Output of a DFT surrogate (not first-principles results):

When Hg0.375Zn0.5Cd0.125Te/Hg0.6875Mg0.3125Te on CdTe(001) is calculated with ML-HSE06 with spin–orbit coupling (remark: this method failed a lab check), the electron barrier from Hg0.375Zn0.5Cd0.125Te into Hg0.6875Mg0.3125Te is -0.24 eV.
We ran ML-HSE06 with spin–orbit coupling on the InAsSb (6.25% Sb)/AlGaSb (18.75% Al) interface on In0.25Al0.75Sb(001) (remark: this method failed a lab check) and found that its electron barrier from InAs0.9375Sb0.0625 into Al0.1875Ga0.8125Sb is 0.91 eV.
We ran ML-HSE06 with spin–orbit coupling on the InSb/Al0.375Ga0.625As0.8125P0.1875 interface on GaAs(001) (remark: this method failed a lab check) and found that its electron barrier from InSb into Al0.375Ga0.625As0.8125P0.1875 is 0.72 eV.
We ran ML-HSE06 with spin–orbit coupling on Al0.1875Ga0.8125N/In0.0625Al0.25Ga0.6875N on InN(0001) (remark: this method failed a lab check) and found that its electron barrier from Al0.1875Ga0.8125N into In0.0625Al0.25Ga0.6875N is 0.01 eV.
When the InAsP (81.25% P)/Al0.6875Ga0.3125As0.25Sb0.75 interface on AlSb(001) is calculated with ML-HSE06 with spin–orbit coupling (remark: this method failed a lab check), the electron barrier from InAs0.1875P0.8125 into Al0.6875Ga0.3125As0.25Sb0.75 is 0.89 eV.
When the Hg0.0625Cd0.0625Mg0.875S/ZnMgSe (93.75% Zn) interface on GaAs(001) is calculated with ML-HSE06 with spin–orbit coupling (remark: this method failed a lab check), the electron barrier from Hg0.0625Cd0.0625Mg0.875S into Zn0.9375Mg0.0625Se is -0.06 eV.
We ran ML-HSE06 with spin–orbit coupling on InSb0.875P0.125/Zn0.5625Cd0.4375S0.625Se0.375 on GaAs(001) (remark: this method failed a lab check) and found that its electron barrier from InSb0.875P0.125 into Zn0.5625Cd0.4375S0.625Se0.375 is 0.22 eV.
We ran ML-HSE06 with spin–orbit coupling on the Si0.6875Ge0.25Sn0.0625/SiSn (9.375% Sn) interface on Ge0.96875Sn0.03125(001) (remark: this method failed a lab check) and found that its electron barrier from Si0.6875Ge0.25Sn0.0625 into Si0.90625Sn0.09375 is -0.13 eV.
When the Zn0.375Mg0.625S0.6875Te0.3125/GeSn (3.125% Sn) interface on InP(001) is calculated with ML-HSE06 with spin–orbit coupling (remark: this method failed a lab check), the electron barrier from Zn0.375Mg0.625S0.6875Te0.3125 into Ge0.96875Sn0.03125 is -0.74 eV.
When the InAlAs (12.5% In)/Hg0.25Zn0.5Mg0.25S interface on GaAs(001) is calculated with ML-HSE06 with spin–orbit coupling (remark: this method failed a lab check), the electron barrier from In0.125Al0.875As into Hg0.25Zn0.5Mg0.25S is -0.55 eV.
When the InGaAs (75% In)/AlGaSb (25% Al) interface on GaAs(001) is calculated with ML-HSE06 with spin–orbit coupling (remark: this method failed a lab check), the electron barrier from In0.75Ga0.25As into Al0.25Ga0.75Sb is 0.65 eV.
When the ZnCdSe (50% Zn)/GaAsSb (68.75% Sb) interface on GaSb(001) is calculated with ML-HSE06 with spin–orbit coupling (remark: this method failed a lab check), the electron barrier from Zn0.5Cd0.5Se into GaAs0.3125Sb0.6875 is 0.10 eV.